| formula | theory | interface energy [J/m²] |
|---|---|---|
| ZnTe (110)–CaAu5 interface | ML-DFT-r2SCAN | 0.00 |
| GaAs (110)–La interface | ML-DFT-r2SCAN | -3.60 |
| ZnSe (001)–ZrRuSi interface | ML-DFT-r2SCAN | 0.37 |
| GaN (000-1)–Ni4B3 interface | ML-DFT-r2SCAN | 1.82 |
| O-terminated diamond (001)–TaIr interface | ML-DFT-r2SCAN | -2.35 |
| GaAs (001)–FeSn interface | ML-DFT-r2SCAN | 1.33 |
| Si (110)–AuGa interface | ML-DFT-r2SCAN | 0.73 |
| Ge (110)–NbRh3 interface | ML-DFT-r2SCAN | 0.30 |
| ZnTe (110)–Mg2Er interface | ML-DFT-r2SCAN | -0.77 |
| ZnS (110)–HfGa3 interface | ML-DFT-r2SCAN | 0.71 |
| AlGaN2 (10-10)–V3B2 interface | ML-DFT-r2SCAN | 2.14 |
| β-Ga2O3 (001)–MgEr interface | ML-DFT-r2SCAN | -5.72 |